Predictions of a model fitted to DFT for possibly hypothetical materials (not calculations)

CdTe0.25S0.75/Sn0.09375Ge0.90625 grown on InP(001); ML-HSE06+SOC (remark: this method failed a lab check); hole barrier from the first layer into the second layer -1.3 eV
non-crystalline Ge35Se41Si24; ML-r2SCAN+D3 (remark: a learned potential made the glass); formation energy -0.1 eV per atom
Pm-3m TaIr3(110)/I4/mmm bismuth oxyselenide (103); ML-r2SCAN+rVV10 (remark: this method failed a lab check); interface separation energy 2.5 J m-2
ZrB2 on Ga2AsSb(110); ML-r2SCAN; specific interfacial energy 1.7 J m-2
non-crystalline Ti0.56Zr0.38La0.06O1.97; ML-r2SCAN (remark: a learned potential made the glass); static relative permittivity 27
Ir5Pt (space group Cm); ML-r2SCAN; incompressibility 356 GPa
V2As (space group P4/nmm), (001) surface plane; ML-r2SCAN+rVV10; electron work function 4.5 eV
largely disordered Re3Tc on amorphous ZrO2; ML-r2SCAN (remark: a learned potential made the glass); rigid work of separation 2.7 J m-2
Si21Mg11.4Al5.7O61.9 glass; ML-r2SCAN (remark: a learned potential made the glass); estimated E_gap (incl. tail states) 4.3 eV
PrLiO2 (space group P21/c), point defect Zn_Li; ML-HSE06 (remark: further charges may be stable; 4f levels left out); (0/+) charge transition level above the VBM 4.3 eV
a-Ge12Hf88; ML-r2SCAN+rVV10 (remark: a learned potential made the glass); Young's modulus of elasticity 102 GPa
Zr2NBr3 (space group P6/mmm), (0001) surface plane; ML-r2SCAN; electron work function 3.9 eV